Machine-learning estimates, not calculations

[estimated DFT-r2SCAN] carborundum (F-43m), migration of the arsenic interstitial, 3C, q=+3: migration barrier = 3.49 eV